# Approximate values from a learned model for possibly hypothetical materials

crystal & symmetry & theory & electron mass (along c) [m_e] \\
\hline
Gd2VO8Ta & #119 & ML-r²SCAN & 1.37 \\